Estimates for ideal, clean interfaces

At the ML-estimated r²SCAN+rVV10 level, ScB12(110) (Fm-3m) deposited on Ti3AlC(100) (Pm-3m) shows an interfacial work of separation of 4.69 J/m².
According to ML-estimated r²SCAN+rVV10, Cu2CdSiTe4(001) (I-42m) deposited on CuI(110) (F-43m) has an interfacial work of separation of 0.22 J/m².
At the ML-estimated r²SCAN+rVV10 level, FeCo(110) (Pm-3m) deposited on PdTe(10-10) (P63/mmc) shows an interfacial work of separation of 2.16 J/m².
At the ML-estimated r²SCAN+rVV10 level, TiRe(100) (Pm-3m) deposited on SrNb4O6(001) (P4/mmm) shows an interfacial work of separation of 2.07 J/m².
At the ML-estimated r²SCAN+rVV10 level, RuSb2(110) (Pnnm) deposited on MgF2(110) (P42/mnm) shows an interfacial work of separation of 0.35 J/m².
At the ML-estimated r²SCAN+rVV10 level, Ta6S(10-1) (C2/c) deposited on CuCl(110) (F-43m) (remark: this method failed a lab check: work of separation) shows an interfacial work of separation of 2.04 J/m².
At the ML-estimated r²SCAN+rVV10 level, Mg(0001) (P63/mmc) deposited on KLaTe2(11-20) (R-3m) (remark: this method failed a lab check: work of separation) shows an interfacial work of separation of 0.54 J/m².
At the ML-estimated r²SCAN+rVV10 level, Ac(110) (Fm-3m) deposited on CoSn(10-10) (P6/mmm) shows an interfacial work of separation of 2.63 J/m².
According to ML-estimated r²SCAN+rVV10, PdCoO2(01-12) (R-3m) deposited on BaPd(111) (Cmcm) has an interfacial work of separation of 1.87 J/m².
According to ML-estimated r²SCAN+rVV10, Tb(10-10) (P63/mmc) deposited on RbLuS2(10-14) (R-3m) (remark: this method failed a lab check: work of separation) has an interfacial work of separation of 1.09 J/m².
According to ML-estimated r²SCAN+rVV10, Au(100) (Fm-3m) deposited on CdSe(11-20) (P63mc) (remark: this method failed a lab check: work of separation) has an interfacial work of separation of 0.97 J/m².
According to ML-estimated r²SCAN+rVV10, NbAs2(001) (C2/m) deposited on WSe2(0001) (P63/mmc) (remark: this method failed a lab check: work of separation) has an interfacial work of separation of 0.82 J/m².
According to ML-estimated r²SCAN+rVV10, Cu2GeTe3(010) (Imm2) deposited on BiAlO3(11-20) (R3c) (remark: this method failed a lab check: work of separation) has an interfacial work of separation of 0.66 J/m².
According to ML-estimated r²SCAN+rVV10, Pnnm CaCl2(110) on Fm-3m Mg2Si(110) has an interfacial work of separation of 0.51 J/m².
According to ML-estimated r²SCAN+rVV10, K2Se3(110) (Cmc21) deposited on CuAlO2(01-12) (R-3m) has an interfacial work of separation of 0.52 J/m².
According to ML-estimated r²SCAN+rVV10, V(110) (Im-3m) deposited on VRh3(110) (Pm-3m) has an interfacial work of separation of 5.27 J/m².